These calculated values have been blurred a little, so none is exact

crystal  symmetry  case  functional  remark  thermodynamic charge transition level (+2/+1) from the valence band [eV]
cubic Y2O3  Ia-3  substitutional Hf on the Y sublattice paired with a vacant Y site  approximate HSE06  the host may rearrange around Hf_Y–v_Y(+2); the host may rearrange around Hf_Y–v_Y(+1)  0.94